ML-r2SCAN with spin–orbit coupling gives RbIn4As3S2 (space group P-4m2) a VB spin splitting of 0.0 meV.
ML-r2SCAN+rVV10 gives Cs2AgAuF6 (space group I4/mmm) (at 300 K) a lattice thermal conductivity at a grain size of 100 nm of 0.8 W m⁻¹ K⁻¹.
ML-DFT-r2SCAN gives Sr4CaLaCu4 (space group Pmm2, orthorhombic) a highest plasma frequency ω_p in any direction of 2.7 eV.
ML-r2SCAN+U gives SiWO4 (space group P21/c, monoclinic) (at 300 kelvin) a Γ_4ph as a percentage of Γ_total for heat-carrying phonons of 4.1.